# Values estimated by a neural network for known or invented materials (not calculations)

ZrRh3 on β-Ga2O3(100)
functional: ML-r2SCAN
interface energy: 0.00 J/m²

ordered W0.25Mo0.75Te0.5Se1.5 (P-6m2, No. 187), (20-23) surface
functional: ML-r2SCAN
surface energy: 0.99 J/m²